compound & space group & theory & remark & result \\
\hline
P2_1/c Pt5Se4(001)/Pbca PdS2(001) stack & - & ML-r²SCAN+rVV10 with HSE06 band edges & this method failed a lab check & Schottky barrier to the conduction band 0.45 eV \\
Al4Se5 & P2_1/c & ML-r2SCAN meta-GGA & - & formation energy -0.88 eV atom⁻¹ \\
I4_1/amd HfSiO4(101) on top of Pnma Ca2Si(011) & - & ML-r²SCAN+rVV10 with HSE06 band edges & - & hole barrier from HfSiO4 into Ca2Si -5.32 eV \\
Ba4Te3O7 & P42/mmc & ML-r²SCAN+U & - & formation energy -2.22 eV atom⁻¹ \\